Estimates, from a fitted model

ML-estimated melting point [K]:
Cs₃I₆Pr (#225), 967
Ce₃S₅, 2088
Cu₇Sc₂, 1249
Nd26Sn9Ru8, 1289
Fe₅Pd₂, 1484
Se₇Tb₅, 1989
P63/m InCl3, 665
As₂Cr (#140), 1300
Na15In4, 501
Ag₃N₃Na₂O₇, 546
FO, 105
BTe₃Tl, 765
CsZnCl3, 635
KPr₂, 828
Nb₂Pr, 1562
Rb3NdCIBr6, 775
Sc₀.₄Lu₀.₆Zn₂, 1331
SCl4, 254
Fe₂Pt, 1675
In₅Zn₃, 471
Cl₉CsPb₄, 750
CuF₃Rb, 1055
CoErSn₅, 1073
IrPbO4, 1102